Estimates, from a fitted model

Each compound, then its ML-estimated indentation hardness [gigapascals]
GdRh3B0.85Sb0.15 is 6.8
CoMo (P63/mmc, No. 194) is 8.1
YMn3O5 is 7.8
PrZr2Zn2 is 2.35
Ga11C4Cl17 is 1.51
Pt5.14Rh0.86 is 0.82
Hf2Pt2.4Ni0.6 (I4/mmm, No. 139) is 6.7
Cd2Si (Fm-3m, No. 225) is 3.06